| Crystal | Theory | Remark | Effective workfunction Φ_eff [eV] |
|---|---|---|---|
| Au₃Ca/a-SiO₂ interface | ML-r2SCAN | a learned potential made the glass; this method failed a lab check | 3.40 |
| Nb₃Cd/a-ZrO₂ interface, with 7 O/nm² at the interface | ML-r2SCAN | a learned potential made the glass; this method failed a lab check | 4.10 |
| NiCr on amorphous SiO2 | ML-r2SCAN | a learned potential made the glass; this method failed a lab check | 4.27 |
| Sr₃Nb/a-ZrO₂ interface, with 2 O/nm² at the interface | ML-r2SCAN | a learned potential made the glass; this method failed a lab check | 3.49 |
| PtZn/a-Al₂O₃ interface, with 4.5 O/nm² at the interface | ML-r2SCAN | a learned potential made the glass; this method failed a lab check | 5.43 |
| crystalline ScTiC₂/a-HfO₂ interface, with 7 O/nm² at the interface | ML-r2SCAN | a learned potential made the glass; this method failed a lab check | 3.99 |
| crystalline Zr₃NbN₄/a-ZrO₂ interface | ML-r2SCAN | a learned potential made the glass; this method failed a lab check | 3.48 |
| crystalline NbTiC₂/a-HfO₂ interface, with 2 O/nm² at the interface | ML-r2SCAN | a learned potential made the glass; this method failed a lab check | 5.40 |
| Bi3Ni on amorphous ZrO2 with 7 O/nm² between them | ML-r2SCAN | a learned potential made the glass; this method failed a lab check | 4.98 |
| LuZr/a-ZrO₂ interface, with 4.5 O/nm² at the interface | ML-r2SCAN | a learned potential made the glass; this method failed a lab check | 3.49 |
| Cr₃Ir/a-Al₂O₃ interface | ML-r2SCAN | a learned potential made the glass; this method failed a lab check | 4.33 |
| Mo₃Ca/a-SiO₂ interface | ML-r2SCAN | a learned potential made the glass; this method failed a lab check | 3.08 |
| Lu3Ba on amorphous Al2O3 | ML-r2SCAN | a learned potential made the glass; this method failed a lab check | 3.25 |
| PtV/a-Al₂O₃ interface | ML-r2SCAN | a learned potential made the glass; this method failed a lab check | 4.53 |
| Pt₃W/a-Al₂O₃ interface | ML-r2SCAN | a learned potential made the glass; this method failed a lab check | 5.01 |
| W₃Ba/a-Al₂O₃ interface | ML-r2SCAN | a learned potential made the glass; this method failed a lab check | 3.30 |
| AlTc on amorphous ZrO2 | ML-r2SCAN | a learned potential made the glass; this method failed a lab check | 3.88 |
| crystalline ZnAlC2 on amorphous HfO2 with 7 O/nm² between them | ML-r2SCAN | a learned potential made the glass; this method failed a lab check | 4.18 |
| crystalline HfTaC₂/a-HfSiO₄ interface | ML-r2SCAN | a learned potential made the glass; this method failed a lab check | 4.17 |
| OsSi/a-ZrO₂ interface | ML-r2SCAN | a learned potential made the glass; this method failed a lab check | 4.07 |
| crystalline Zr₃Mo/a-ZrO₂ interface, with 7 O/nm² at the interface | ML-r2SCAN | a learned potential made the glass; this method failed a lab check | 3.53 |
| Al₃Os/a-Al₂O₃ interface | ML-r2SCAN | a learned potential made the glass; this method failed a lab check | 3.65 |
| crystalline Pt₃Hf/a-HfSiO₄ interface | ML-r2SCAN | a learned potential made the glass; this method failed a lab check | 4.84 |
| largely disordered CdPt/a-ZrO₂ interface, with 7 O/nm² at the interface | ML-r2SCAN | a learned potential made the glass; this method failed a lab check | 5.59 |